Estimated by a model fitted to DFT

α-SnO [P4/nmm], Cl on O's site next to In on Sn's site / surrogate HSE06 / pairing energy for Cl(O)^+ + In(Sn)^- -> (Cl(O)-In(Sn))^0 (energy cost of separating the pair): 0.36 eV
β-Si3N4, scandium–zirconium defect pair (Sc(Si)–Zr(Si)) / ML-HSE06 / pairing energy for EF = Ev + Eg/2 (energy cost of separating the pair): -0.02 eV
2H-WSe2, sulfur–copper defect pair (S(Se)–Cu(i)) / surrogate HSE06 / pairing energy for p-type limit, EF = Ev (energy cost of separating the pair): 0.05 eV
alpha-quartz SiO2, bromine–copper defect pair (Br(O)–Cu(i)) / ML-estimated HSE06 (remark: shallow levels aren't counted) / (2+/3+) CTL above the VBM: 0.74 eV
cubic Sc2O3 [Ia-3, No. 206], calcium–sodium defect pair (Ca(Sc)–Na(i)) / surrogate HSE06 (remark: shallow levels aren't counted) / (0/+) CTL above the VBM: 0.42 eV
zincblende CdTe [F-43m, No. 216], V(Cd)-mediated Hf(Cd) diffusion, charge state 0 / ML-r2SCAN / migration barrier: 1.3 eV
YOF [R-3m], vanadium migration by the interstitial mechanism, rhombohedral, charge +3 / estimated r2SCAN / migration barrier: 1.93 eV
HfZrO4 [Pc], In on Zr's site next to interstitial H, an ordered alloy / surrogate HSE06 (remark: shallow levels aren't counted) / (2−/0) CTL above the VBM: 4.17 eV
alpha-Al2O3, aluminum–iron defect pair (Al(O)–Fe(Al)) / ML-predicted HSE06 (remark: shallow levels aren't counted) / (0/+) CTL below the CBM: 4.06 eV
wurtzite GaN [P63mc], Ti on Ga's site next to interstitial Ni / ML-predicted HSE06 (remark: shallow levels aren't counted) / (2+/3+) CTL above the VBM: 0.2 eV
wurtzite AlN, beryllium–antimony defect pair (Be(Al)–Sb(Al)) / ML-estimated HSE06 (remark: shallow levels aren't counted) / (−/+) CTL above the VBM: 4.08 eV
diamond cubic Si [Fd-3m, No. 227], vanadium interstitial complexed with a vanadium interstitial / surrogate HSE06 / pairing energy for vanadium(i)^0 + vanadium(i)^+ -> (vanadium(i)-vanadium(i))^+ (energy cost of separating the pair): 1.26 eV
zincblende GaAs [F-43m, No. 216], interstitial copper (Cu(i)) diffusion, charge state +2 / ML-predicted r2SCAN / migration barrier: 0.43 eV
garnet Al5Y3O12 [Ia-3d, No. 230], interstitial calcium (Ca(i)) diffusion, charge state +2 / ML-predicted r2SCAN / migration barrier: 0.82 eV
zincblende AlAs [F-43m, No. 216], interstitial bromine (Br(i)) diffusion, charge state +3 / surrogate r2SCAN / migration barrier: 1.66 eV
rocksalt TaC [Fm-3m, No. 225], V(Ta)-mediated Nb(Ta) diffusion / ML-r2SCAN / migration barrier: 4.94 eV
tetragonal ZrO2 [P42/nmc, No. 137], V(Zr)-mediated As(Zr) diffusion, charge state -3 / estimated r2SCAN / migration barrier: 3.19 eV
rhombohedral perovskite AlLaO3, carbon–hydrogen defect pair (C(O)–H(i)) / ML-predicted HSE06 / pairing energy for C(O)^0 + H(i)^+ -> (C(O)-H(i))^+ (energy cost of separating the pair): 1.37 eV
cubic BN, cadmium–sodium defect pair (Cd(B)–Na(B)) / ML-estimated HSE06 (remark: shallow levels aren't counted) / (2−/−) CTL above the VBM: 2.37 eV
wurtzite ZnO [P63mc], B on Zn's site next to Li on Zn's site / ML-HSE06 / pairing energy for B(Zn)^+ + Li(Zn)^- -> (B(Zn)-Li(Zn))^0 (energy cost of separating the pair): 0.63 eV
ZnTe [F-43m, No. 216], carbon–antimony defect pair (C(Zn)–Sb(Zn)) / ML-predicted HSE06 / pairing energy for C(Zn)^0 + Sb(Zn)^0 -> (C(Zn)-Sb(Zn))^0 (energy cost of separating the pair): 0.48 eV
cuprite Cu2O [Pn-3m, No. 224], interstitial argon (Ar(i)) diffusion, charge state 0 / estimated r2SCAN / migration barrier: 0.33 eV
fluorite-type CaF2 [Fm-3m, No. 225], interstitial tin (Sn(i)) diffusion, charge state +4 / ML-estimated r2SCAN / migration barrier: 2.68 eV
tetragonal SrTiO3 [I4/mcm], In on Ti's site next to Si on Ti's site / estimated HSE06 / pairing energy for Fermi level at the host's own trapped hole's level (energy cost of separating the pair): -0.05 eV